This document contains no calculations or measurements, only machine-learned estimates of what each named method would give. Some random noise has been added.

For interstitial Co at the buried interface of Sr5Si3 (relaxed from COD 8101453)-covered SiGe(001) (remark: an idealized interface), the energy of segregation (dopant at the optimal interface site minus dopant in the semiconductor) expected from ML-r2SCAN is -0.83 eV.
In the ML-HSE06 description of Sb at a site normally held by As adjacent to F occupying one As site in BAs, the neutral-state binding energy is 0.3 eV.
In the case of an extra Cr atom between lattice sites directly beside substitutional Ta in Ge, the complex binding energy (sum of the two neutral formation energies minus that of the neutral pair) from ML-HSE06 is 2.1 eV.
In the ML-HSE06 description of the defect in germanium made by adding an interstitial H atom to a vacant site bordered by two Al in substitutional positions, the interstitial binding energy (relative to the existing neutral cluster and a distant neutral interstitial, positive if bound) is 2.23 eV.
Checked the ML-HSE06 defect-pair binding energy (all species neutral, positive for attraction) for zinc-blende BAs containing a vacant As site and Mo at a site normally held by B as nearest neighbours and got 3.7 eV.
What does ML-HSE06 give for the neutral-state binding energy of an adsorbed Li atom immediately neighbouring one Li atom adsorbed on the sheet in monolayer MoTe2? about 1.30 eV.
In this work, the association energy (energy released on pairing, with all species neutral) for the nearest-neighbour configuration of substitutional Se on the As site and an interstitial C atom in zinc-blende BAs at the ML-HSE06 level is 0.9 eV.
The ML-r2SCAN+rVV10 relaxed adhesion energy (work per area to split the interface, minimized over which surface keeps the impurity) for the Al(111)/N-ended Ti3AlN(001) (antiperovskite structure) boundary decorated with O impurities at 3.0e14 cm⁻² (remark: this method has passed no lab check, and failed one on pairs that react) is 1.50 J/m².
In the case of C at a site normally held by Si at the junction of Ta5B6 and Si(110) (remark: an idealized interface), the dopant segregation energy from ML-r2SCAN is -0.99 eV.
Turning to the nearest-neighbour pair of a vacant P site and one Hf atom in an interstitial position in InP, the ML-HSE06 binding energy (neutral pair relative to its separate neutral parts, positive if bound) amounts to about 1.8 eV.
